Surrogate-model predictions

| Formula | Functional | Remark | W_sep [J m-2] |
|---|---|---|---|
| NiB (111) (Cmcm) on top of AlInP2 (100) (P-4m2) [zincblende (110)] | ML-predicted r2SCAN+rVV10 | this method failed a lab check: work of separation | 1.48 |
| Nb3Au (110) (Pm-3n) on top of BiVO4 (010) (Pbcn) | ML-predicted r2SCAN+rVV10 | this method failed a lab check: work of separation | 2.72 |
| TaN (10-10) (P-6m2) on top of TaGe2 (0001) (P6_222) | ML-predicted r2SCAN+rVV10 | - | 1.89 |
| P6222 NbGe2(0001) on Pnnm Pd2B(101) | ML-predicted r2SCAN+rVV10 | - | 2.77 |